## Cccm SrGa2Te4(010) on P-3m1 CaI2(0001)
ML-r2SCAN+rVV10 with HSE06 band edges results
ΔEv (SrGa₂Te₄ relative to CaI₂): 2.94 eV

## YPt3 on AlGaN2(10-10)
ML-r2SCAN with HSE06 band edges results
remark: this method failed a lab check
n-type Schottky barrier height: 2.17 eV

## Ca₂TiIn₂Pd₂Au₄ [Cm]
ML-r2SCAN meta-GGA results
electron-phonon resistivity at 300 K: 44.3 μΩ·cm

## hexagonal Mo₂GaC(0001)/B2 TmTl(110) interface
ML-r2SCAN+rVV10 results
remark: this method failed a lab check
interfacial work of separation: 3.45 J/m^2

## Hg₀.₃₁₂₅Cd₀.₆₈₇₅Te/Cd₀.₆₈₇₅Mg₀.₃₁₂₅Te heterostructure on a (001) MgTe substrate
ML-HSE06+SOC results
remark: this method failed a lab check
ΔEv (Hg₀.₃₁₂₅Cd₀.₆₈₇₅Te relative to Cd₀.₆₈₇₅Mg₀.₃₁₂₅Te): 0.38 eV

## stillwellite-type BaBPO₅, lanthanum atom occupying a barium lattice site (La_Ba), defect formation energy minimized over growth conditions
ML-r2SCAN with HSE06 band edges results
remark: further charges may be stable
formation energy ΔEf with the Fermi level at the center of the bandgap: 0.55 eV

## Lu₂Cu₃O₇ [Pnnm]
ML-r2SCAN meta-GGA results
ħω_p: 1.26 eV

## monolayer h-BN on PtTe2
ML-r2SCAN+rVV10 with HSE06 band edges results
remark: this method failed a lab check
n-type Schottky barrier height: 3.18 eV

## amorphous 36.1Al₂O₃–53.1TiO₂–10.9SiO₂ (mol%)
ML-r2SCAN meta-GGA results
remark: a learned potential made the glass
dielectric constant κ (static): 13.8

## MoSi₂N₄ monolayer contacted by As(011̄2)
ML-r2SCAN+rVV10 with HSE06 band edges results
remark: this method failed a lab check
n-type Schottky barrier height: 0.78 eV

## Sr₁₅SeI₆O₉F₃ [Pm], temperature: 300 K
ML-r2SCAN meta-GGA results
lattice thermal conductivity κl in the absence of isotopic disorder: 1.32 W m⁻¹ K⁻¹

## Fm-3m LiH(100) on Fm-3m CaS(100)
ML-r2SCAN+rVV10 with HSE06 band edges results
ΔEv (LiH relative to CaS): 0.19 eV